Estimated by a model fitted to DFT

Q: What does ML-predicted hybrid DFT (HSE06) give for a nearest-neighbor N_S–Y_Mo pair in molybdenite (MoS2) in P63/mmc, #194?
A: The E_bind ((N_S–Y_Mo)^{3-} from N_S^{-} + Y_Mo^{2-}, > 0 is attractive) is -0.55 eV.

Task: estimate the ML-estimated hybrid DFT (HSE06) result for a nearest-neighbor B_Ge–Ca_Ge pair in zinc-blende SiGe (chemically ordered alloy) (remark: shallow levels aren't counted).
Answer: (3−/2−) charge transition level above the VBM 1 eV

Q: What does ML-hybrid DFT (HSE06) give for a nearest-neighbor Sc_Al–Cl_i pair in α-Al2O3 (remark: shallow levels aren't counted)?
A: The (0/+) charge transition level above the VBM is 3.16 eV.

Q: What does ML-predicted hybrid DFT (HSE06) give for a nearest-neighbor Zn_Zr–V_O pair in m-ZrO2?
A: The E_bind (n-type limit, E_F = E_c, > 0 is attractive) is 0.65 eV.

Task: estimate the estimated hybrid DFT (HSE06) result for Al on Hf's site next to B on Hf's site in HfSiO4 in I41/amd.
Answer: E_bind (neutral pair from neutral constituents, > 0 is attractive) 1.16 eV

Task: estimate the ML-estimated hybrid DFT (HSE06) result for In on Ga's site next to a vacancy of Ga in wurtzite GaN in P63mc (remark: shallow levels aren't counted).
Answer: (0/+) charge transition level above the VBM 0.69 eV

Task: estimate the surrogate hybrid DFT (HSE06) result for substitutional P on the O site paired with substitutional Na on the Sc site in bixbyite scandium oxide (remark: shallow levels aren't counted).
Answer: (+/3+) charge transition level above the VBM 2.68 eV

Task: estimate the estimated hybrid DFT (HSE06) result for a nearest-neighbor V_B–K_i pair in cubic BN.
Answer: E_bind ((V_B–K_i)^{2-} from V_B^{3-} + K_i^{+}, > 0 is attractive) 4.79 eV

Task: estimate the ML-predicted DFT (r2SCAN) result for Bi migration by the vacancy mechanism in W in Im-3m (bcc, on W's site, paired with a vacancy of W).
Answer: migration barrier 2.28 eV

Q: What does ML-estimated hybrid DFT (HSE06) give for a nearest-neighbor B_Zr–Y_Hf pair in HfZrO4 in Pc, #7 (chemically ordered alloy) (remark: shallow levels aren't counted)?
A: The (2−/0) charge transition level above the VBM is 1.44 eV.

Task: estimate the ML-hybrid DFT (HSE06) result for a nearest-neighbor Au_C–Pd_Si pair in 4H-SiC.
Answer: E_bind ((Au_C–Pd_Si)^{0} from Au_C^{0} + Pd_Si^{0}, > 0 is attractive) 1.92 eV

Q: What does ML-predicted hybrid DFT (HSE06) give for a nearest-neighbor C_Mg–Mn_i pair in B1 MgO (remark: shallow levels aren't counted)?
A: The (3−/2−) charge transition level above the VBM is 6.1 eV.

Q: What does estimated hybrid DFT (HSE06) give for Ag on Si's site next to interstitial F in α-quartz SiO2 in P3221 (remark: shallow levels aren't counted)?
A: The (2−/−) charge transition level below the CBM is 4.82 eV.

Task: estimate the ML-estimated hybrid DFT (HSE06) result for a nearest-neighbor I_O–La_Hf pair in m-HfO2 (remark: shallow levels aren't counted).
Answer: (4+/6+) charge transition level above the VBM 0.38 eV

Task: estimate the ML-predicted hybrid DFT (HSE06) result for a nearest-neighbor Hf_In–Y_Ga pair in InGaZnO4 in P2/m, #10 (chemically ordered alloy).
Answer: E_bind ((Hf_In–Y_Ga)^{+} from Hf_In^{+} + Y_Ga^{0}, > 0 is attractive) 0.15 eV

Task: estimate the estimated hybrid DFT (HSE06) result for a nearest-neighbor F_As–Ga_As pair in zinc-blende GaAs.
Answer: E_bind ((F_As–Ga_As)^{2-} from F_As^{0} + Ga_As^{2-}, > 0 is attractive) 0.59 eV